| Crystal | Symmetry | Functional | r2SCAN high-frequency relative permittivity |
|---|---|---|---|
| lanthanum oxide iodide | P4/nmm, No. 129 | ML-DFT (r2SCAN) | 4.5 |